Surrogate-model predictions for possibly hypothetical materials (not calculations).

ML-DFT (r2SCAN) gives KBaNb4BiO13 (space group P4/nmm, tetragonal) a gap slope with pressure of 16 meV/GPa.
ML-DFT (r2SCAN) predicts that CuInGeS4 (space group Imma, orthorhombic) has a gap slope with pressure of 33 meV/GPa.
ML-r2SCAN+U gives ZnK2O4 (space group Cm, monoclinic) a gap slope with pressure of 44 meV/GPa.
ML-DFT (r2SCAN) predicts that calcium sulphate (space group P21/c, monoclinic) has a gap slope with pressure of 87 meV/GPa.